Estimates from a network trained on simulations for real and hypothetical materials:

We ran ML-r²SCAN on a learned potential's paths on S_i migration in V10KS14 [No. 193] (path: the easiest) and found that its migration energy is 0.76 eV.

We ran ML-r²SCAN on a learned potential's paths on Mg migration by the vacancy mechanism in Mg2Si [Fm-3m] (charge: 2, path: the easiest) and found that its migration energy is 0.49 eV.

When Bi_i migration in ordered BiSb0.25As0.75 [No. 215] (path: the easiest) is calculated with ML-r²SCAN+rVV10 on a learned potential's paths, the migration energy is 0.34 eV.

When Ni_i migration in Bi2Ni [No. 225] (path: the easiest) is calculated with ML-r²SCAN on a learned potential's paths, the migration energy is 0.76 eV.

When K migration by the vacancy mechanism in K3IO5 [P4/nmm] (charge: 3, path: the easiest) is calculated with ML-HSE06 on a learned potential's paths, the migration energy is 0.38 eV.

We ran ML-HSE06 on a learned potential's paths on indium vacancy (V_In) diffusion in InSbS3 [No. 62] (ion charge: 3, path: the easiest) and found that its migration energy is 1.18 eV.

When Zn migration by the interstitial mechanism in Zn4SeS3 [P-43m] (charge: 2, path: the easiest) is calculated with ML-HSE06 on a learned potential's paths, the migration energy is 0.63 eV.

When tantalum vacancy (V_Ta) diffusion in Al3CuTa2 [No. 166] (path: the easiest) is calculated with ML-r²SCAN on a learned potential's paths, the migration energy is 3.14 eV.